Estimates for ideal, clean interfaces

| Formula | Method | Remark | Result |
|---|---|---|---|
| Pm-3m TmIn3(110) on Pnma MoGe2(001) | estimated r2SCAN+rVV10 | - | work of separation (WoS) 2.43 J m-2 |
| film of bcc Li(100) on cubic PrB₆(111) | estimated r2SCAN+rVV10 | - | work of separation (WoS) 1.59 J m-2 |
| film of TiSi₂(001) [Cmcm] on orthorhombic Nb₂B₃(010) | estimated r2SCAN+rVV10 | - | work of separation (WoS) 3.79 J m-2 |
| I4/m Nb5Se4(100) on R3m Sb2TeSe2(0001) | estimated r2SCAN+rVV10 | this method failed a lab check: work of separation | work of separation (WoS) 0.2 J m-2 |
| film of tetragonal Hf₃Si₂(111) on tetragonal Zr₅Te₄(110) | estimated r2SCAN+rVV10 | - | work of separation (WoS) 2.04 J m-2 |
| film of B2 TiTc(111) on β′-NbRu(101) | estimated r2SCAN+rVV10 | - | work of separation (WoS) 4.68 J m-2 |
| CuPd(110) coating on anti-anatase-structured Mo₂N(100) | estimated r2SCAN+rVV10 | this method has passed no lab check, and failed one on pairs that react | interfacial cleavage energy 3.27 J m-2 |
| film of hexagonal Co(0001) on trigonal Hf₂N₂S(01-11) | estimated r2SCAN+rVV10 | this method failed a lab check: work of separation | work of separation (WoS) 2.13 J m-2 |
| film of orthorhombic PdGe(101) on trigonal GaPO₄(0001) | estimated r2SCAN+rVV10 | this method failed a lab check: work of separation | work of separation (WoS) 1.63 J m-2 |
| film of tetragonal FePd(001) on cubic ZrB₁₂(100) | estimated r2SCAN+rVV10 | - | work of separation (WoS) 5.56 J m-2 |
| film of hexagonal PdTe(0001) on hexagonal La(0001) | estimated r2SCAN+rVV10 | - | work of separation (WoS) 3.07 J m-2 |
| film of hexagonal Nb₃Se₄(10-10) on cubic GaAs(110) | estimated r2SCAN+rVV10 | this method failed a lab check: work of separation | work of separation (WoS) 1 J m-2 |
| I41/amd ScVO4(100) on P63/mmc MoTe2(0001) | estimated r2SCAN+rVV10 | - | work of separation (WoS) 0.35 J m-2 |
| film of orthorhombic IrSi(101) on hexagonal TaSi₂(0001) | estimated r2SCAN+rVV10 | - | work of separation (WoS) 3.42 J m-2 |
| I-42d CuAlTe2(103) on Fm-3m Xe(110) | estimated r2SCAN+rVV10 | - | work of separation (WoS) 0.17 J m-2 |
| film of CsCl-type TbZn(111) on cubic Pd₃Sn(111) | estimated r2SCAN+rVV10 | - | work of separation (WoS) 2.96 J m-2 |
| film of NaCl-type LaBi(100) on tetragonal Ba₄Sb₂O(001) | estimated r2SCAN+rVV10 | this method failed a lab check: work of separation | work of separation (WoS) 0.45 J m-2 |
| film of α-Ti₃SiC₂(0001) on orthorhombic Pt₂Ge₃(100) | estimated r2SCAN+rVV10 | - | work of separation (WoS) 4.07 J m-2 |
| I4/mmm Pt2Si(101) on P63/mmc Be(10-11) | estimated r2SCAN+rVV10 | - | work of separation (WoS) 3.34 J m-2 |
| Fm-3m Au(100) on P63mc CdS(10-10) | estimated r2SCAN+rVV10 | this method failed a lab check: work of separation | work of separation (WoS) 1.05 J m-2 |
| film of cubic Fe(100) on orthorhombic KNbO₃(100) | estimated r2SCAN+rVV10 | this method failed a lab check: work of separation | work of separation (WoS) 0.04 J m-2 |
| film of cubic SrMg(110) on α-Ta(110) | estimated r2SCAN+rVV10 | - | work of separation (WoS) 2.2 J m-2 |
| film of cubic FeNi₃(111) on orthorhombic CrSBr(001) | estimated r2SCAN+rVV10 | this method failed a lab check: work of separation | work of separation (WoS) 0.33 J m-2 |
| C2/m Lu2Si2O7(110) on P4mm BaTiO3(100) | estimated r2SCAN+rVV10 | - | work of separation (WoS) 1.55 J m-2 |
| film of cubic Ir(110) on fcc Co(111) | estimated r2SCAN+rVV10 | - | work of separation (WoS) 5.05 J m-2 |
| film of L21 Co₂FeGa(100) on orthorhombic Nb₂C(011) | estimated r2SCAN+rVV10 | - | work of separation (WoS) 3.77 J m-2 |
| Sc(0001) on SiC(11−20) (4H structure) | estimated r2SCAN+rVV10 | this method failed its lab check | interfacial cleavage energy 4.16 J m-2 |
| film of cubic HfRu(110) on cubic TaN(100) | estimated r2SCAN+rVV10 | - | work of separation (WoS) 3.63 J m-2 |
| film of hexagonal Mg(10-10) on hexagonal NbN(10-10) | estimated r2SCAN+rVV10 | - | work of separation (WoS) 1.71 J m-2 |
| film of tetragonal VNi₃(101) on cubic ZnSe(111)A | estimated r2SCAN+rVV10 | this method failed a lab check: work of separation | work of separation (WoS) 2.38 J m-2 |
| film of L21 Co₂FeAl(110) on tetragonal CuGaSe₂(110) | estimated r2SCAN+rVV10 | this method failed a lab check: work of separation | work of separation (WoS) 1.79 J m-2 |
| film of tetragonal CuGaSe₂(110) on half-Heusler ZrCoBi(110) | estimated r2SCAN+rVV10 | - | work of separation (WoS) 1.35 J m-2 |